Estimates for ideal, clean interfaces

crystal & theory & remark & work of separation per unit area [J/m²] \\
\hline
V(100) on top of VIr$_3$(110) & surrogate r²SCAN+rVV10 & - & 6.2 \\
Ir$_3$Ge$_7$(110) on top of Ir(111) & surrogate r²SCAN+rVV10 & - & 3.5 \\
Hf$_2$Te(100) on top of YCuS$_2$(100) & surrogate r²SCAN+rVV10 & this method failed a lab check: work of separation & 0.9 \\
Ru(0001) on top of GaAsO$_4$(0001) & surrogate r²SCAN+rVV10 & this method failed a lab check: work of separation & 1.8 \\
Pt$_3$Si(11-1) on top of NiS(10-11) & surrogate r²SCAN+rVV10 & - & 2.4 \\
Ta(100) on top of SiSe$_2$(010) & surrogate r²SCAN+rVV10 & this method failed a lab check: work of separation & 2.5 \\
ScSe(100) on top of WN(0001) & surrogate r²SCAN+rVV10 & - & 4 \\
Ti$_3$AlN(100) on top of cubic SrZrO$_3$(100) & surrogate r²SCAN+rVV10 & this method failed a lab check: work of separation & 2.7 \\
Ti(10-11) on top of SrPd$_5$(10-10) & surrogate r²SCAN+rVV10 & - & 5.1 \\
Cs$_2$HgO$_2$(001) on top of K$_2$SnCl$_6$(100) & surrogate r²SCAN+rVV10 & - & 0.2 \\
P4/mbm Mo3B2(110) on Pnma NiGe(101) & surrogate r²SCAN+rVV10 & - & 4 \\
Im-3m Nb(110) on I41/a BaWO4(001) & surrogate r²SCAN+rVV10 & this method failed a lab check: work of separation & 1.4 \\